Approximate values from a learned model for real and hypothetical materials (not calculations):

V4FePt in P4/mcc by ML-r2SCAN meta-GGA => paramagnetic Curie temperature θ_p -915 K
tetragonal InPdSbO6 in P4_2nm, #102 by ML-r2SCAN meta-GGA => electron effective mass m_e* along the c direction 0.96 m_0
Sr7CaZnAu2 in C2/m by ML-r2SCAN meta-GGA => K/μ 2.21
tetragonal Cs2VCl5F in I4mm, #107 by ML-r2SCAN+U+rVV10 shifted to the HSE06 gap => index of refraction for c-polarized light (589 nm) 1.83